Al2V4GaFeO16 (space group Imm2)
functional: ML-HSE06, on the structure from r2SCAN+U
high-frequency dielectric constant ε∞: 4.03

In2Po4O11 (space group C2/c)
functional: ML-HSE06, on the structure from r2SCAN
ion-clamped dielectric constant from the HSE06 hybrid functional: 5.18

SrAg6F8 (space group No. 148)
functional: ML-HSE06
high-frequency dielectric constant ε∞: 3.04

BaAuGaSe3 (space group No. 85)
functional: ML-r2SCAN
high-frequency dielectric constant ε∞: 6.42